Estimates for ideal, clean interfaces

When ScVO4(101) [I4_1/amd] on InSb(110) [F-43m] is calculated with estimated r2SCAN+rVV10, the ideal work of separation (W_sep) is 0.46 J/m^2.